Machine-learning estimates, not calculations

At the surrogate HSE06 level, Ti on the Zr sublattice as a nearest neighbour of the W-on-Zr substitution in monoclinic ZrO2 shows a binding energy (positive if they attract) (Ti_Zr(-1) + W_Zr(0) → Ti_Zr–W_Zr(-1)) of 0.07 eV.
At the surrogate HSE06 level, the nearest-neighbour pair of the Fe-on-Hf substitution and a single Be interstitial in HfZrO4 [Pc] (an ordered alloy) shows an energy released by the reaction Fe_Hf(-2) + Be_i(-2) → Fe_Hf–Be_i(-4) of 0.51 eV.
At the ML-estimated HSE06 level, the 1NN complex of As substituting for Ga with an interstitial Ga atom in wurtzite GaN [P63mc] shows a defect-pair binding energy for As_Ga(+2) + Ga_i(+1) → As_Ga–Ga_i(+3) of 0.19 eV.
According to estimated HSE06, the first-neighbour pair formed by the Y-on-Hf substitution and an extra Fe atom between lattice sites in monoclinic HfO2 (remark: shallow levels aren't counted) has an energy of the +1/0 transition below the conduction band bottom of 3.1 eV.
According to surrogate HSE06, Mo in place of one In atom next to P on the In site in bixbyite In2O3 [Ia-3] has an energy released by the reaction Mo_In(+2) + P_In(+2) → Mo_In–P_In(+4) of -0.59 eV.
According to surrogate HSE06, C(i)(0) in GeO2 (α-quartz) has a diffusion barrier of 2.34 eV.
At the ML-predicted HSE06 level, Ta_Be + V_Be complex in charge state -1 in wurtzite BeO shows a migration barrier of 2.55 eV.
At the estimated HSE06 level, Sc on Al's site next to Y on Al's site in wurtzite AlN shows a fixed-charge binding energy (q = +1) of 0 eV.
According to surrogate HSE06, a complex of C replacing a Mg atom and the Mg vacancy in MgO [Fm-3m] (remark: shallow levels aren't counted) has a +2/+1 charge-state transition energy above the VBM of 0.12 eV.
At the surrogate r2SCAN level, Nb migration by the interstitial mechanism in InP [F-43m] (zinc-blende, charge +5) shows a long-range migration barrier of 2.59 eV.
At the ML-HSE06 level, a Mn_i interstitial beside a C interstitial in silicon shows a binding energy (positive if they attract) (between neutral defects) of 2.25 eV.
According to surrogate HSE06, a nearest-neighbor pair of a Mn atom at an interstitial site and an In_Ge substitution in diamond-cubic Ge [Fd-3m] has an equilibrium binding energy at mid-gap of 0.72 eV.
According to estimated HSE06, interstitial Ru carrying total charge +2 in GaP [F-43m] (zinc-blende) has an energy barrier for diffusion (excluding formation) of 1.51 eV.
At the estimated HSE06 level, N on the Si sublattice with one Sc atom in place of a host Ge atom as its nearest neighbour in zinc-blende SiGe (an ordered alloy) (remark: shallow levels aren't counted) shows a position of the -1/-2 level above the VBM of 1.05 eV.
According to ML-estimated HSE06, mobile interstitial Ag in the +2 charge state in zinc-blende ZnS has a rate-limiting migration barrier of 0.45 eV.
At the ML-predicted r2SCAN level, Mn on interstitial sites with charge 0 in zinc-blende GaAs shows a migration barrier of 0.4 eV.